ML-r²SCAN+rVV10 gives the (10-10) Nb3Pb4Se6 surface [P31m] a surface energy per unit area of 0.73 J/m².